Estimates, from a fitted model

# ML-estimated atomic volume [Å³]; ML-estimated thermal conductivity κ [W m⁻¹ K⁻¹]; ML-estimated melting point [K]
Ir$_{4}$SrNa$_{5}$O$_{16}$ is 12.67 2.77 1100
Bi$_{2}$HoFO$_{4}$ is 15.06 1.53 1500
K2Ba(SnS3)2 is 28.6 0.79 1000
Sc$_{5}$Be$_{6}$Ba$_{3}$Se$_{16}$F is 22.4 1.23 1500
CdYbBa is 39.2 8.8 930
KC5O3N3H5F is 11.10 1.84 480
Mo$_{5}$K$_{4}$O$_{12}$ is 13.12 17.5 1600
Fe0.2AgCo1.8C (P63/mmc) is 11.35 13.7 1200
CdH$_{12}$I$_{4}$N$_{2}$O$_{3}$ (P2$_{1}$/c) is 15.58 0.83 530
FNa$_{8}$O$_{6}$SbSi$_{2}$ is 15.31 1.38 1200
CdH$_{6}$C$_{2}$TeNCl (P2$_{1}$/c) is 13.82 1.06 520
BeMgGe$_{2}$Sb$_{4}$ is 27.7 7.5 840
MgNi3O6ClF is 11.63 3.71 1400
Na$_{2}$Cu$_{2}$Si$_{3.88}$Ge$_{0.12}$H$_{4}$O$_{13}$ is 11.06 2.83 1100
HfGa$_{2}$C$_{3}$O$_{3}$F$_{13}$ is 13.98 1.62 620
lithium hexachloroindate is 21.3 1.18 740
Zr$_{3}$Al$_{3}$Cl is 19.02 10.5 1800
CdGeLi$_{2}$Te$_{4}$ is 30.1 1.65 880
Tm$_{7}$Na$_{2}$S$_{2}$ (C2/m) is 26.3 3.76 1500
Hf9P4Ni2 is 17.34 10.5 2300
Mg0.4Zn0.6H2O2 (P-3m1) is 9.34 4.68 850
Sm$_{6}$PdGe$_{2}$S$_{14}$ is 21.6 1.02 1500
CsLa$_{5}$C$_{2}$I$_{10}$ is 39.0 0.59 1200
Sr$_{3}$SiSeBr$_{9}$OF$_{5}$ (P2$_{1}$/c) is 25.7 0.54 610
Hg3AsBr0.9Cl0.1O4 is 17.29 0.91 850
Co$_{3}$Zn$_{2}$H$_{29}$N$_{7}$I$_{7}$O$_{7}$ is 13.36 1.11 630
CuAlSrTe$_{2}$Se is 26.7 0.88 1200
CdTmF$_{6}$ is 14.03 2.19 1000
BiAg$_{2}$H$_{9}$Si$_{2}$S$_{3}$N$_{2}$ is 14.18 0.85 620
La4Mo2O11 is 15.00 3.20 2100
AgH$_{4}$C$_{6}$SO$_{2}$F$_{3}$ is 11.78 1.31 470
MgCs$_{2}$O$_{2}$ is 22.2 1.14 1100